ML estimates for materials that may not exist:

We ran ML-HSE06+D3 on MnSrCuScO3Te (P4/nmm) and found that its predicted band gap is 2.04 eV.

When Ta8InTe (Cmcm) is calculated with ML-HSE06, the predicted band gap is 0.00 eV.

When Fr7AsTe2 (Cm) is calculated with ML-HSE06, the predicted band gap is 0.83 eV.

We ran ML-HSE06 on rhombohedral CrCu₂TlCl₈ (R-3c) and found that its predicted band gap is 0.59 eV.